Q: What does ML-r2SCAN give for BaSr6Ca8 (No. 148)?
A: The volume-normalised absorption cross-section of a small spherical particle in water over 700–1350 nm is 6.49 μm²/μm³.

Task: estimate the ML-r2SCAN+U+rVV10 result for CuAs2F5 (P-1).
Answer: m*_DOS (electrons) 2.58 m_0

Q: What does ML-r2SCAN+rVV10 give for a-Bi-H (28 at.% H, balance Bi, ρ = 2.229 g/cm³) (remark: a learned potential made the glass; the potential biases the coordination)?
A: The mean coordination number ⟨r⟩ is 3.5.

Q: What does ML-r2SCAN give for MnRh5Ta2 (No. 71)?
A: The B/G ratio is 2.32.